Surrogate-model predictions

hexagonal Ta3AlC2(0001) grown on cubic Nb3Ge(100) by ML-predicted r2SCAN+rVV10 => work of separation 4.8 J m-2
tetragonal FePd(001) grown on tetragonal ZrO2(001) by ML-predicted r2SCAN+rVV10 (remark: this method failed a lab check: work of separation) => work of separation 2.2 J m-2
cubic ScAs(100) grown on hexagonal Ta2AlC(0001) by ML-predicted r2SCAN+rVV10 => work of separation 3.2 J m-2
Pm-3n Mo3Si(100) on Pm-3m PrCd(100) by ML-predicted r2SCAN+rVV10 => work of separation 3.2 J m-2
cubic Th(111) grown on hexagonal Mg(10-10) by ML-predicted r2SCAN+rVV10 => work of separation 1.8 J m-2
trigonal Ta2C(0001) grown on orthorhombic YGe3(001) by ML-predicted r2SCAN+rVV10 => work of separation 3.6 J m-2
P63/mmc MoTe2(0001) on P63/m LaBr3(10-10) by ML-predicted r2SCAN+rVV10 => work of separation 0.2 J m-2
P4/mmm FePt(101) on I4/mmm K2MgH4(001) by ML-predicted r2SCAN+rVV10 (remark: this method failed a lab check: work of separation) => work of separation 0.4 J m-2
Ag(111) bonded to Nb-ended Nb2AlC(0001) by ML-predicted r2SCAN+rVV10 (remark: this method has passed no lab check, and failed one on pairs that react) => work of separation 3.3 J m-2
monoclinic NbAs2(20-1) grown on rhombohedral Bi(0001) by ML-predicted r2SCAN+rVV10 => work of separation 0.8 J m-2
hexagonal NbN(10-11) grown on rhombohedral BiFeO3(11-20) by ML-predicted r2SCAN+rVV10 (remark: this method failed a lab check: work of separation) => work of separation 3.2 J m-2
Ga(010) bonded to Sr-ended SrZrO3(101) by ML-predicted r2SCAN+rVV10 (remark: this method failed a lab check: a work of adhesion's change between two substrates) => work of separation 0.9 J m-2